Estimates, from a fitted model

At ambient conditions the ML-estimated static dielectric constant of Tb₄Ti(SeS)₄ is 46.
At ambient conditions the ML-estimated static dielectric constant of YVSe₄ is 33.
At ambient conditions the ML-estimated static dielectric constant of monoclinic Li₁.₈₃Na₀.₁₇IrO₃ (C2/m) is 21.
At ambient conditions the ML-estimated static dielectric constant of Ni₀.₁Ca₀.₉Cu₃Ti₄O₁₂ is 140.
At ambient conditions the ML-estimated static dielectric constant of PtAs₂Se₆ is 14.
At ambient conditions the ML-estimated static dielectric constant of Ba₂LaSbSe₆ is 27.